Predictions of a model fitted to DFT for known or invented materials:

Task: estimate the ML-RPBE result for the (10-10) surface of TaMoC2 (P63/mmc).
Answer: RPBE-calculated oxygen adsorption energy ΔE_O* -0.99 eV

Q: What does ML-r²SCAN+rVV10 give for cubic TaC (100) on top of cubic Fe (110) (remark: this method failed a lab check)?
A: The interfacial work of separation is 3.38 J/m2.

Task: estimate the ML-r²SCAN+rVV10 with HSE06 band edges result for a film of cubic CdSe (110) on tetragonal XeF2 (110).
Answer: barrier height for holes going from the film to the substrate 2.15 eV

Task: estimate the ML-DFT-r2SCAN result for the neutral point defect V_Zn in TaRh4Zn2 (Cmmm, no. 65) (Zn-rich limit).
Answer: ΔEf 2.20 eV